Read every value below as a machine-learned estimate of what the stated method would give, not as a calculation or measurement. Some random noise has been added.

For Cd on Ge's site next to interstitial Li in zinc-blende SiGe (F-43m, an ordered alloy), the binding energy (positive if they attract) (between neutral defects) expected from surrogate DFT-HSE06 is 1.7 eV.
Modelling Co at an interstitial site bound to a cluster of two As substituted next to a vacancy in diamond-cubic germanium (No. 227) with surrogate DFT-HSE06, one finds that the trapping energy (energy released when the neutral cluster binds one more neutral interstitial) is 3.7 eV.
Within surrogate DFT-HSE06, the incremental interstitial binding energy for an interstitial Fe atom added to the GeV cluster in diamond cubic Si (remark: all defects neutral) comes to 3.79 eV.
Density functional theory with surrogate DFT-HSE06 puts the pairing energy for neutral defects (energy released on pairing) for the sulfur-lithium pair (S_{i}–Li_{i}) in zinc-blende SiGe (ordered mixed crystal) at 0.6 eV.
Applied to a complex of one vacancy and four Te on adjoining lattice sites in silicon-I with an extra W atom between lattice sites attached, surrogate DFT-HSE06 gives the trap binding energy (last interstitial only, all species neutral, positive if trapped) as about -0.03 eV.
Within surrogate DFT-HSE06, the binding energy E_b (energy released on pairing) for neutral defects for B on Si's site next to S on Ge's site in zinc-blende SiGe (F-43m, an ordered alloy) comes to about 1.4 eV.
Estimated pair binding energy (neutral pair from neutral constituents, energy released on pairing) for interstitial B next to interstitial vanadium in diamond-cubic Ge (Fd-3m) (surrogate DFT-HSE06): 2.3 eV.
Applied to the B3SiV complex in diamond-cubic Ge (Fd-3m), surrogate DFT-HSE06 gives the full dissociation energy (cost of separating the cluster into a vacancy and individual dopants, all neutral) as 0.0 eV.
This section concerns the Ca-H pair (Ca_{Ge}–H_{i}) in germanium, whose pairing energy (neutral defects, positive means attraction) in surrogate DFT-HSE06 is 2.6 eV.
We report the surrogate DFT-HSE06 binding energy (positive means attraction) for neutral defects for Ge-site Bi complexed with Ge-site C (BiGe–CGe) in zinc-blende GeSi (atomically ordered alloy) as about 0.4 eV.
The value we adopt for the surrogate DFT-HSE06 pairing energy for neutral pair from neutral constituents (positive if bound) of a pair made of lanthanum incorporated on the germanium sublattice and yttrium incorporated on the silicon sublattice (La_{Ge}–Y_{Si}) in zinc-blende Si0.5Ge0.5 (ordered alloy structure) is 2.7 eV.
The surrogate DFT-HSE06 prediction for the stepwise interstitial binding energy of Pd at an interstitial site bound to the dopant-decorated vacancy B4V in diamond-cubic Ge (Fd-3m) (remark: all defects neutral) is 2.8 eV.
Surrogate DFT-HSE06 predicts the binding energy (positive = bound) for neutral pair from neutral constituents for H on Si's site next to Li on Si's site in diamond cubic Si (Fd-3m) to be about 2.6 eV.
